Learned estimates of DFT results for possibly hypothetical materials (not simulated directly):

compound & space group & system & theory & remark & result \\
\hline
Zr$_{4}$NbSc$_{3}$ & Pmm2 & - & ML-r2SCAN & - & ΔE$_{f}$ with SOC 0.0 eV/atom \\
GeMoO$_{5}$ & Ima2 & - & ML-r2SCAN+rVV10 & - & cohesion energy 5.3 eV/atom \\
BiCu$_{4}$Tl$_{3}$Y$_{8}$Se$_{8}$O$_{8}$ & P$\bar{1}$ & - & ML-r2SCAN & - & predicted band gap in the presence of spin-orbit coupling 1.1 eV \\
BiTlK$_{2}$F$_{6}$ & Fm$\bar{3}$m & - & ML-r2SCAN & - & predicted logarithmic volume derivative of the minimum direct bandgap 4.8 eV \\
Bi$_{2}$La$_{4}$Se & R$\bar{3}$m & - & ML-r2SCAN+rVV10 & - & reflectance (λ = 450 nm) 36 % \\
amorphous Si52B25Ta23 oxide & - & - & ML-r2SCAN+rVV10 & a learned potential made the glass & average number of nearest neighbors per cation 4.0 \\
ZnLi$_{2}$O$_{2}$ & Immm & at 300 K & ML-r2SCAN & - & lattice part of the thermal conductivity along c 12 W m⁻¹ K⁻¹ \\
ZnFe$_{2}$Ti$_{3}$ & P4/mmm & - & ML-r2SCAN & - & single-crystal elastic constant C66 74 GPa \\